Machine-learning estimates, not calculations

When BaMoO3(111) with a SmRh(111) overlayer is calculated with ML-r²SCAN+rVV10, the work of separation W_sep is 3.25 J/m2.
When TiO2(110) [P42/mnm] with a Cu2CdSnTe4(001) overlayer is calculated with ML-r²SCAN+rVV10, the work of separation W_sep is 0.38 J/m2.
We ran ML-r²SCAN+rVV10 on IrP3(100) with an Y2C3(100) overlayer (remark: this method failed a lab check: work of separation) and found that its work of separation W_sep is 2.47 J/m2.
We ran ML-r²SCAN+rVV10 on P63/mmc Cd(0001) on P-3m1 HfS2(0001) (remark: this method failed a lab check: work of separation) and found that its work of separation W_sep is 0.48 J/m2.